Estimates, from a fitted model

Columns: ML-estimated maximum zone-centre phonon frequency [cm^-1]; ML-estimated formation enthalpy [eV/atom]
Cs2PdBr4 | 240 -1.4
Sr4Zr3O10 | 742 -3.6
MgBi2H2F14 | 1241 -2.2
MnAlBi0.8Nd0.2PbO6 | 755 -2.1
K2NaIn0.99Fe0.01F6 (Fm-3m, #225) | 520 -3.0
CoC6 | 1509 0.30
InAs0.7Bi0.3 | 211 -0.18
LiK3(IrO3)2 | 683 -1.4
CsCr(PbO3)2 | 936 -1.6
GdHF | 875 -2.2
Li6Ru3Au3N8 | 853 -0.19
YInTe3 | 196 -1.0
CsAgRu2 (P42/mmc, #131) | 321 0.38
NaPCSe4S3 | 1034 -0.22
ZrLa2MgO6 | 705 -3.7
Na3ReS5 | 473 -0.9